Every entry in this file is a machine-learned estimate of what the listed functional would return, not a calculated or measured result. Some random noise has been added.

If estimated HSE06 is used for Ti on Zr's site next to interstitial Ta in HfZrO4 (Pc, an ordered alloy), the resulting binding energy Eb for neutral pair from neutral constituents (positive = bound) is 2.17 eV.
The estimated HSE06 result for the binding energy for neutral defects (energy cost of separating the pair) of F on As's site next to Pt on B's site in cubic BAs (F-43m) is 2.7 eV.
Estimated binding energy E<sub>b</sub> (neutral pair from neutral constituents, positive = bound) for the As<sub>O</sub>-B<sub>i</sub> associate in monoclinic zirconia (P2<sub>1</sub>/c) (estimated HSE06): 3.1 eV.
Next is interstitial Ni next to interstitial O in cubic BAs (F-43m), where estimated HSE06 puts the pair binding energy (neutral pair from neutral constituents, energy cost of separating the pair) at 1.1 eV.
For a S–Sb defect pair (S_O–Sb_Mg) in B1 magnesium monoxide, the estimated HSE06 binding energy (positive if they attract) (between neutral defects) is about 0.29 eV.
In estimated HSE06, the binding energy (positive if they attract) (between neutral defects) associated with interstitial Nb next to interstitial Pt in ceria (CeO2) (Fm-3m) is -0.2 eV.
Using estimated HSE06, we find that the defect-pair binding energy for Zn substituting for Mo as a nearest neighbour of substitutional Sr on the Mo site in 1L-MoSe2 (remark: all defects neutral) is about 0.96 eV.
With exchange and correlation described by estimated HSE06, the binding energy (> 0 is attractive) for neutral pair from neutral constituents for a platinum-for-zirconium substitution adjacent to a cobalt-for-zirconium substitution in monoclinic zirconium(IV) oxide is 0.8 eV.
We report the estimated HSE06 binding energy of the complex (positive = bound) for neutral defects for H on S's site next to Mn on Mo's site in 2H-MoS2 (P63/mmc) as about 1.02 eV.
Using estimated HSE06, we find that the pairing energy for neutral pair from neutral constituents (energy released on pairing) for B in an interstitial position adjacent to Au in an interstitial position in θ-Al<sub>2</sub>O<sub>3</sub> (C2/m) is 2.0 eV.
The estimated HSE06 prediction for the complex binding energy (neutral pair from neutral constituents, positive means attraction) of Li on Si's site next to N on C's site in 4H-SiC (P63mc) is about 4.1 eV.
Evaluating the binding energy (positive if they attract) (between neutral defects) for vanadium on Cu's site next to interstitial Ti in Cu2O (Pn-3m) with estimated HSE06 gives 1.57 eV.
Note on the S_{i}-Hf_{i} associate in alpha-aluminium oxide: pairing energy (positive if bound) for neutral defects with estimated HSE06 is about 6.87 eV.
For reference, the estimated HSE06 binding energy (positive if they attract) (between neutral defects) for the C$_{\mathrm{S}}$-Pd$_{\mathrm{Mo}}$ associate in 2H-MoS$_{2}$ is about 1.3 eV.
The estimated HSE06 data give the binding energy (positive means attraction) for neutral defects for Hf on Zn's site next to P on Te's site in ZnTe (F-43m) as about 2.3 eV.
At the estimated HSE06 level, the binding energy (positive if they attract) (between neutral defects) for Mg on Si's site next to Sn on Zr's site in ZrSiO4 (I41/amd) is 0.43 eV.
The value we adopt for the estimated HSE06 binding energy of the complex (positive = bound) for neutral defects of a Si_O-Hf_Al pair in alpha-Al₂O₃ (R3̄c) is about 3.7 eV.
